Estimated by a model fitted to DFT

| crystal | functional | remark | interface separation energy [J/m^2] |
|---|---|---|---|
| NdMg₂ (111) (Fd3̄m) grown on FeSn (101̄0) (P6/mmm) | estimated r2SCAN+rVV10 | - | 2.42 |
| Pr₂O₃ (0001) (P3̄m1) grown on CaMg₂N₂ (0001) (P3̄m1) | estimated r2SCAN+rVV10 | - | 1.13 |
| Pt₂Si (101) (I4/mmm) grown on Ca₄Bi₂O (001) (I4/mmm) | estimated r2SCAN+rVV10 | this method failed a lab check: work of separation | 1.53 |
| Cu₂WS₄ (001) (I4̄2m) grown on As₂Te₃ (001) (C2/m) | estimated r2SCAN+rVV10 | - | 0.28 |
| Cmcm BaZnOS(110) on P-4m2 HgCdTe2(100) [zincblende (110)] | estimated r2SCAN+rVV10 | - | 0.86 |
| La₂O₂S (0001) (P3̄m1) grown on Rb₂PtS₂ (013) (Immm) | estimated r2SCAN+rVV10 | - | 0.7 |
| TiW (100) (Fd3̄m) [bcc (100)] grown on HfRu (110) (Pm3̄m) | estimated r2SCAN+rVV10 | - | 4.2 |
| Zr (0001) (P6₃/mmc) grown on CsPbBr₃ (010) (Pnma) | estimated r2SCAN+rVV10 | this method failed a lab check: work of separation | 1.92 |
| P-6m2 WN(10-10) on Pbam Ru5Si3(010) | estimated r2SCAN+rVV10 | - | 1.92 |
| F-43m CdTe(110) on Fd-3m C(111) | estimated r2SCAN+rVV10 | - | 1.44 |
| P4/mcc TaTe4(100) on P63/mmc TiSe(10-10) | estimated r2SCAN+rVV10 | - | 1.01 |
| Ti₂AlC (0001) (P6₃/mmc) grown on Ge (100) (Fd3̄m) | estimated r2SCAN+rVV10 | this method failed a lab check: work of separation | 3.25 |
| HfRu (110) (Pm3̄m) grown on Zr₅Ge₃ (101̄0) (P6₃/mcm) | estimated r2SCAN+rVV10 | - | 4.09 |
| Pm-3m BaMoO3(110) on R3m NiS(02-21) | estimated r2SCAN+rVV10 | - | 1.26 |
| TiB (101) (Pnma) grown on P (010) (Cmce) | estimated r2SCAN+rVV10 | this method failed a lab check: work of separation | 3.28 |
| Nb₅Ge₃ (101) (I4/mcm) grown on BiTaO₄ (010) (Pnna) | estimated r2SCAN+rVV10 | this method failed a lab check: work of separation | 2.19 |
| YB₆ (110) (Pm3̄m) grown on HgCdO₂ (111̄) (C2/m) | estimated r2SCAN+rVV10 | this method failed a lab check: work of separation | 2.16 |
| Ta₂O₅ (110) (C2/c) grown on Si₂N₂O (110) (Cmc2₁) | estimated r2SCAN+rVV10 | - | 1.97 |
| CoAl (111) (Pm3̄m) grown on MoSe₂ (0001) (P6₃/mmc) | estimated r2SCAN+rVV10 | this method failed a lab check: work of separation | 1.44 |
| CrB (021) (Cmcm) grown on NiSi (001) (Pnma) | estimated r2SCAN+rVV10 | - | 4.59 |
| TbZn (111) (Pm3̄m) grown on TaSi₂ (0001) (P6₄22) | estimated r2SCAN+rVV10 | - | 3.28 |
| WSe₂ (0001) (P6₃/mmc) grown on OsAl₂ (101) (I4/mmm) | estimated r2SCAN+rVV10 | - | 0.62 |
| Pm-3m HoHg(111) on R-3 CrGeTe3(0001) | estimated r2SCAN+rVV10 | this method failed a lab check: work of separation | 1.57 |
| LiPb (011̄2) (R3̄m) grown on YB₂ (101̄1) (P6/mmm) | estimated r2SCAN+rVV10 | - | 1.45 |